ML estimates (not calculations):

Crystal  Space group  Case  Functional  Remark  Result
KRh₅P₃  P4/nmm, #129  -  ML-r²SCAN  -  predicted energy gap 0.00 eV
CdHg₃Te₄  P-43m, #215  (210) surface, from the bulk band edges  ML-HSE06  -  ionisation energy 5.33 eV
Hg₈Pb  I4/mmm, #139  -  ML-r²SCAN  -  formation energy 0.01 eV per atom
magnesium(0001) on an yttrium oxyfluoride (0001) substrate  -  -  ML-r2SCAN+rVV10  this method failed a lab check  reversible work per unit area to separate the interface into two free surfaces 0.31 J/m2
Ba5Pd2Ag  Pbam  -  ML-r2SCAN+D4  -  formation energy -0.35 eV per atom
Mn₆RhAl  Amm2, #38  (010) surface  ML-r²SCAN  -  surface energy σ 1.74 J/m2
Sr₂GaPO₆  P4/mmm, #123  -  ML-r²SCAN  -  valence-band hole effective mass 1.50 m0
interface of KTa₀.₅Sb₀.₅O₃ with Ba₀.₅Sr₀.₅Zr₀.₇₅Sn₀.₂₅O₃, strained to SrTiO₃ (001)  -  -  an ML model of a dielectric-dependent hybrid+SOC  this method failed a lab check  conduction band offset E_c(Ba₀.₅Sr₀.₅Zr₀.₇₅Sn₀.₂₅O₃) − E_c(KTa₀.₅Sb₀.₅O₃) 0.95 eV